Surrogate-model predictions

| Crystal | Symmetry | Case | Functional | Remark | Result |
|---|---|---|---|---|---|
| bixbyite In2O3 | Ia-3 | Al on In's site next to S on O's site | ML-predicted HSE | shallow levels aren't counted | (2+/0) level relative to the valence band maximum 1.75 eV |
| cubic Y2O3 | Ia-3 | Be on Y's site next to Ca on Y's site | ML-HSE | shallow levels aren't counted | (+/0) level relative to the valence band maximum 0.9 eV |
| hexagonal lanthanum(III) oxide | P$\bar{3}$m1 | carbon-for-lanthanum substitution next to cobalt in an interstitial position | surrogate HSE | shallow levels aren't counted | (4-/5-) level relative to the valence band maximum 4.7 eV |
| 4H-carborundum | - | chlorine-for-silicon substitution next to the carbon self-interstitial | ML-predicted HSE | shallow levels aren't counted | (2+/+) level relative to the valence band maximum 0.17 eV |
| indium gallium zinc oxide | P2/m | zirconium-for-zinc substitution next to the gallium self-interstitial, ordered mixed crystal | ML-HSE | shallow levels aren't counted | (2+/+) level relative to the valence band maximum 2.73 eV |
| 2H-WS2 | P63/mmc | Mg on W's site next to Si on W's site | ML-estimated HSE | shallow levels aren't counted | (2-/3-) level relative to the valence band maximum 1.34 eV |
| zincblende gallium monoarsenide | F$\bar{4}$3m | silicon-for-gallium substitution next to manganese in an interstitial position | surrogate HSE | shallow levels aren't counted | (2+/+) level relative to the valence band maximum 0.52 eV |
| monoclinic ZrO2 | P21/c | Zn on Zr's site next to interstitial Cr | ML-HSE | shallow levels aren't counted | (3+/2+) level relative to the valence band maximum 0.45 eV |
| α-quartz SiO2 | P3221 | interstitial K next to interstitial vanadium (V, which isn't a vacancy) | ML-predicted HSE | shallow levels aren't counted | (3+/2+) level relative to the valence band maximum 2.66 eV |
| zinc-blende GaSb | F-43m | Al on Ga's site next to F on Sb's site | ML-HSE | shallow levels aren't counted | (2+/0) level relative to the valence band maximum 0.22 eV |
| sphalerite zinc monoselenide | - | scandium-for-zinc substitution next to chlorine in an interstitial position | estimated HSE | shallow levels aren't counted | (2+/+) level relative to the valence band maximum 0.25 eV |
| tetragonal strontium titanium oxide | - | arsenic-for-titanium substitution next to a tin-for-strontium substitution | ML-estimated HSE | shallow levels aren't counted | (+/-) level relative to the valence band maximum 2.94 eV |
| beta-Si3N4 | P63/m | Te on N's site next to interstitial vanadium (V, which isn't a vacancy) | ML-HSE | shallow levels aren't counted | (0/-) level relative to the valence band maximum 4.74 eV |
| α-quartz germanium oxide | - | indium-for-germanium substitution next to carbon in an interstitial position | surrogate HSE | shallow levels aren't counted | (0/-) level relative to the valence band maximum 4.19 eV |
| zinc-blende AlAs | F-43m | B on Al's site next to a vacancy of As | ML-HSE | shallow levels aren't counted | (0/-) level relative to the valence band maximum 1.51 eV |
| wurtzite ZnO | P63mc | K on Zn's site next to N on O's site | estimated HSE | shallow levels aren't counted | (2+/-) level relative to the valence band maximum 1.19 eV |
| wurtzite aluminium nitride | P6$_3$mc | chlorine-for-nitrogen substitution next to a gallium-for-aluminum substitution | ML-HSE | shallow levels aren't counted | (2+/0) level relative to the valence band maximum 4.51 eV |
| corundum (aluminium oxide) | - | nitrogen-for-oxygen substitution next to chromium in an interstitial position | ML-estimated HSE | shallow levels aren't counted | (4+/3+) level relative to the valence band maximum 0.27 eV |
| 2H-WSe2 | P63/mmc | C on Se's site next to O on Se's site | ML-HSE | shallow levels aren't counted | (0/-) level relative to the valence band maximum 0.46 eV |
| diamond-cubic Ge | Fd-3m | interstitial H next to interstitial K | surrogate HSE | shallow levels aren't counted | (2+/0) level relative to the valence band maximum 0.04 eV |
| monoclinic hafnium dioxide | P2$_1$/c | titanium-for-hafnium substitution next to copper in an interstitial position | ML-predicted HSE | shallow levels aren't counted | (3+/2+) level relative to the valence band maximum 0.71 eV |
| wurtzite GaN | P63mc | Re on Ga's site next to Ti on Ga's site | estimated HSE | shallow levels aren't counted | (+/0) level relative to the valence band maximum 2.56 eV |
| CuAu-type InGaAs$_2$ | - | silver-for-gallium substitution next to cobalt in an interstitial position, ordered mixed crystal | surrogate HSE | shallow levels aren't counted | (0/-) level relative to the valence band maximum 0.51 eV |
| 2H-molybdenum(IV) sulfide | - | nitrogen-for-sulfur substitution next to vanadium in an interstitial position | ML-predicted HSE | shallow levels aren't counted | (+/0) level relative to the valence band maximum 1.28 eV |